Compound & Functional & Interface energy [J/m²] \\
\hline
TiCu2Al on BP(110) & ML-r2SCAN meta-GGA & 1.54 \\
Si(100)–VB interface & ML-r2SCAN meta-GGA & 2.11 \\
SiGe(100)–HfRh interface & ML-r2SCAN meta-GGA & 0.25 \\
β-Ga$_2$O$_3$($\bar{2}$01)–Ta$_2$B interface & ML-r2SCAN meta-GGA & -0.57 \\